Surrogate-model predictions

Task: estimate the ML-r²SCAN+rVV10 result for CaZnF4(001) with a Cr5B3(001) overlayer (remark: this method failed a lab check: work of separation).
Answer: work of separation per unit area 1.73 J/m2